A fitted model's guesses for real and hypothetical materials (not calculations):

We ran ML-r²SCAN+rVV10 on non-crystalline Ge₂₇Te₆₅Se₈ (at.%) (remark: a learned potential made the glass) and found that its modulus of elasticity in tension is 19.9 GPa. When a-Co₇₀Hf₃₀ (at.%) is calculated with ML-DFT (r2SCAN) (remark: a learned potential made the glass; the modulus is about 15% above a fully relaxed glass's), the modulus of elasticity in tension is 136 GPa. We ran ML-r²SCAN+rVV10 on non-crystalline (SiO₂)₀.₇₁₈(B₂O₃)₀.₂₂₄(Al₂O₃)₀.₀₅₈ (remark: a learned potential made the glass) and found that its modulus of elasticity in tension is 49.9 GPa. When non-crystalline Si₀.₄₉Y₀.₃₉Hf₀.₁₂O₁.₃₁₃N₀.₃₂₈ is calculated with ML-r²SCAN+rVV10 (remark: a learned potential made the glass), the modulus of elasticity in tension is 112 GPa. We ran ML-r²SCAN+rVV10 on non-crystalline Fe₃₄Si₉C₅₇ (at.%, 3.052 g/cc) (remark: a learned potential made the glass) and found that its modulus of elasticity in tension is 385 GPa. When non-crystalline (HfO₂)₀.₅₁₆(ZrO₂)₀.₄₃₂(Al₂O₃)₀.₀₅₃ is calculated with ML-r²SCAN+rVV10 (remark: a learned potential made the glass), the modulus of elasticity in tension is 145 GPa. We ran ML-r²SCAN+rVV10 on non-crystalline Al₃₁Mo₅B₆₄ (at.%, 2.609 g/cc) (remark: a learned potential made the glass) and found that its modulus of elasticity in tension is 256 GPa. We ran ML-r²SCAN+rVV10 on amorphous Te81W13Nb6 oxide (remark: a learned potential made the glass) and found that its modulus of elasticity in tension is 48.7 GPa.